Neural-network predictions for possibly hypothetical materials

## Zn2ZrO4 (zinc zirconium oxide) (R-3, #148), Zn vacancy diffusion, ion charge: 2, path: the easiest
ML-HSE06 on a learned potential's paths results
migration energy: 0.71 eV